Machine-learning estimates (not calculations).

crystal	space group	theory	formation energy per atom [eV atom⁻¹]
CaCuP2O7	Pmm2	ML-r2SCAN	-2.42
Na3UNp2S6	C2/m	ML-r2SCAN+rVV10	-1.85